Estimates, from a fitted model

Columns: ML-estimated band gap [electron-volts]; ML-estimated static permittivity
K2Gd4Cu4S9 | 1.94 15
In0.1Ga0.9P | 2.24 11
SnH5CI1.71Br1.29N2 (Amm2, No. 38) | 1.78 7.3
Ge0.98Sn0.02O2 | 4.62 10
Tm4Ga2O9 (P2_1/c, No. 14) | 5.11 12
BaBSbS3F2 | 3.00 13
KSc(WO3)2 | 1.00 16
Zn4SiSe6 | 2.73 10
Li0.3Zn0.5Ge1.7Ga0.5N3 | 3.29 10
ZnP0.4Ge0.6S3 | 3.00 10
DyZnTeO | 2.05 18
IrSi0.6Ge0.4O4 | 1.48 12
Dy3NbAg3Ga3O13 | 3.19 18
La5MgSi4N11 | 3.55 21
AgPt0.98I0.02AsS2 | 0.94 20
AgAu0.6In0.4O2 | 1.52 10